Learned estimates of DFT results for real and hypothetical materials (not calculations)

tetragonal Fe₂Lu₂N₆Nb₂SSn₂Sr₃ [I4/mmm, No. 139]
functional: ML-r2SCAN
spin polarization ratio at the Fermi energy (absolute value): 1 %

tetragonal AgAu₄Cu₅ [P4/mmm, No. 123]
functional: ML-r2SCAN
imaginary part of the interband dielectric function at 1 eV: 5.0